Machine-learning estimates, not calculations

SmSI (0001) (R-3m)/TeO$_{2}$ (110) (P4$_{1}$2$_{1}$2) junction by ML-r²SCAN+rVV10 => work of separation 0.18 J m-2
Pd (111) on CaSnO$_{3}$ (001) by ML-r²SCAN+rVV10 (remark: this method failed a lab check: a work of adhesion's change between two substrates) => work of separation 1.56 J m-2
Fm-3m Co2MnSi(111) on I4/mmm La2O2Te(101) by ML-r²SCAN+rVV10 (remark: this method failed a lab check: work of separation) => work of separation 1.44 J m-2
NbSe$_{2}$ (0001) (P6$_{3}$/mmc)/Nb$_{3}$Te (110) (Pm-3n) junction by ML-r²SCAN+rVV10 => work of separation 2.45 J m-2
Cu3Au(111) on PbF2(111) (fluorite structure) by ML-r²SCAN+rVV10 (remark: this method failed a lab check: a work of adhesion's change between two substrates) => work of separation 0.78 J m-2
SrHfO$_{3}$ (010) (Pnma)/IrP$_{3}$ (100) (Im-3) junction by ML-r²SCAN+rVV10 => work of separation 1.32 J m-2
NbB (010) (Cmcm)/RuSi (110) (P2$_{1}$3) junction by ML-r²SCAN+rVV10 (remark: this method failed a lab check: work of separation) => work of separation 4.77 J m-2
MgAl$_{2}$O$_{4}$ (111) (Fd-3m)/Ca$_{3}$V$_{2}$O$_{8}$ (11-2) (C2/m) junction by ML-r²SCAN+rVV10 => work of separation 2.07 J m-2
Zn (0001) on Mo-ended MoB$_{2}$ (0001) by ML-r²SCAN+rVV10 (remark: this method has passed no lab check, and failed one on pairs that react) => work of separation 3.31 J m-2
CoGa$_{3}$ (001) (P4$_{2}$/mnm)/Cu$_{3}$Au (100) (Pm-3m) junction by ML-r²SCAN+rVV10 => work of separation 3.28 J m-2
Ni$_{3}$Sn$_{4}$ (100) (C2/m)/AgBr (100) (Fm-3m) junction by ML-r²SCAN+rVV10 (remark: this method failed a lab check: work of separation) => work of separation 1.48 J m-2
BeO (10-10) (P6$_{3}$mc)/BaHCl (001) (P4/nmm) junction by ML-r²SCAN+rVV10 => work of separation 0.85 J m-2
VTc (110) (Pm-3m)/Bi$_{4}$Te$_{3}$ (10-14) (R-3m) junction by ML-r²SCAN+rVV10 (remark: this method failed a lab check: work of separation) => work of separation 2.6 J m-2
Mo$_{3}$Si (111) (Pm-3n)/HfRu (111) (Pm-3m) junction by ML-r²SCAN+rVV10 => work of separation 4.68 J m-2
CaAg (001) (Cmcm)/MnGa (001) (P4/mmm) junction by ML-r²SCAN+rVV10 => work of separation 2.24 J m-2
Pa (110) (I4/mmm)/Si (100) (Fd-3m) junction by ML-r²SCAN+rVV10 (remark: this method failed a lab check: work of separation) => work of separation 3.24 J m-2